Estimates for ideal, clean interfaces

When I4/mmm MoSi2(001) on F-43m GaP(110) is calculated with ML-estimated r2SCAN+rVV10 (remark: this method failed a lab check: work of separation), the ideal work of separation is 1.65 J m-2.

When Tl(0001) on V2C(110) (ζ-Fe2N structure) is calculated with ML-estimated r2SCAN+rVV10 (remark: this method has passed no lab check, and failed one on pairs that react), the ideal work of separation is 1.98 J m-2.

When yttrium platinum antimonide (110) [F-43m] on top of strontium telluride (100) [Fm-3m] is calculated with ML-estimated r2SCAN+rVV10, the ideal work of separation is 0.72 J m-2.

We ran ML-estimated r2SCAN+rVV10 on platinum (110) [Fm-3m] on top of VRh3 (100) [Pm-3m] and found that its ideal work of separation is 5.65 J m-2.

We ran ML-estimated r2SCAN+rVV10 on Pd(111) on V2O5(001) (shcherbinaite structure) (remark: this method failed a lab check: a work of adhesion's change between two substrates) and found that its ideal work of separation is 0.8 J m-2.

We ran ML-estimated r2SCAN+rVV10 on P4/nmm ZrSiS(001) on Fd-3m YIr2(100) and found that its ideal work of separation is 1.88 J m-2.

When iridium (001) on a Ti-terminated Mn5Si3-structured pentatitanium trisilicide (0001) substrate is calculated with ML-estimated r2SCAN+rVV10 (remark: this method has passed no lab check, and failed one on pairs that react), the ideal work of separation is 5.37 J m-2.

When gold (111) on a fluorite-structured nickel disilicide (111) substrate is calculated with ML-estimated r2SCAN+rVV10 (remark: this method has passed no lab check, and failed one on pairs that react), the ideal work of separation is 2.3 J m-2.